PbGa2O4 [Cccm], (010) surface, from the bulk band edges
functional: ML-HSE06
VBM depth below vacuum: 6.19 eV

Na3SiSe3 [P21/c], (010) surface, from the bulk band edges
functional: ML-r2SCAN+rVV10
VBM depth below vacuum: 4.60 eV

cubic BeS (beryllium monosulfide) [Fm-3m], (1 0 0) surface, from the bulk band edges
functional: ML-r2SCAN+rVV10
VBM depth below vacuum: 5.73 eV

monoclinic RbCr3O5(2 0 -1) surface [C2/m], from the bulk band edges
functional: ML-r2SCAN
VBM depth below vacuum: 3.48 eV

monoclinic Na2V2O7(1 0 1) surface [C2/m], from the bulk band edges
functional: ML-r2SCAN
VBM depth below vacuum: 7.20 eV

K2NaReF6 [Fm-3m], (210) surface, from the bulk band edges
functional: ML-HSE06
VBM depth below vacuum: 3.97 eV

orthorhombic Na2Mo2O7 (disodium dimolybdate) [Cmce], (0 1 0) surface, from the bulk band edges
functional: ML-r2SCAN
VBM depth below vacuum: 7.46 eV

K4Si2Te6·4H2O [P21/c], (011) surface, from the bulk band edges
functional: ML-r2SCAN
VBM depth below vacuum: 4.42 eV

monoclinic TaV2Cu2AsO6(1 0 -1) surface [P2], from the bulk band edges
functional: ML-HSE06
VBM depth below vacuum: 5.10 eV

monoclinic V2O9(1 1 0) surface [C2/c], from the bulk band edges
functional: ML-r2SCAN+rVV10
VBM depth below vacuum: 7.36 eV

KLuZnSe3 [Cmcm], (001) surface, from the bulk band edges
functional: ML-r2SCAN
VBM depth below vacuum: 5.24 eV

monoclinic C4H4BrLiN2O3(0 0 1) surface [P21/c], from the bulk band edges
functional: ML-r2SCAN+rVV10
VBM depth below vacuum: 6.58 eV